At the ML-r2SCAN level, Mg2ScRuO6 (Fm-3m) (at 300 K) shows a median relaxation time of heat-carrying phonons of 5.1 ps. At the ML-r2SCAN level, Bi2 O5 Zr1 (P$\bar{1}$, No. 2) (300 K) shows a median relaxation time of heat-carrying phonons of 4.8 ps. According to ML-r2SCAN+rVV10, Bi1 I1 Mn1 S2 (C2/m, No. 12) (300 K) has a median relaxation time of heat-carrying phonons of 7.9 ps. At the ML-r2SCAN level, Ga5 Te4 (C2/m, No. 12) (300 K) shows a median relaxation time of heat-carrying phonons of 18.6 ps. At the ML-r2SCAN level, N4 P2 Sr1 (Cc, No. 9) (300 K) shows a median relaxation time of heat-carrying phonons of 12.3 ps. At the ML-r2SCAN+U level, Ba6 O15 Zn5 (R32, No. 155) (300 K) shows a median relaxation time of heat-carrying phonons of 6.1 ps. At the ML-r2SCAN+rVV10 level, As1 In3 Se3 (Cm, No. 8) (300 K) shows a median relaxation time of heat-carrying phonons of 15.6 ps. According to ML-r2SCAN+U, Al1 Ga1 S5 Ti1 (P1, No. 1) (300 K) has a median relaxation time of heat-carrying phonons of 18.1 ps. At the ML-r2SCAN+rVV10 level, ZnGeSb2 (I-42d) (at 300 K) shows a median relaxation time of heat-carrying phonons of 117 ps. According to ML-r2SCAN+rVV10, Mo(IO3)4 (P-1) (at 300 K) has a median relaxation time of heat-carrying phonons of 4.4 ps. According to ML-r2SCAN, Rb2LiPO4 (Cmc21) (at 300 K) has a median relaxation time of heat-carrying phonons of 4.01 ps. According to ML-r2SCAN, Ge2 Na4 O12 Pb1 Sc1 Ta1 (R3, No. 146) (300 K) has a median relaxation time of heat-carrying phonons of 7.8 ps.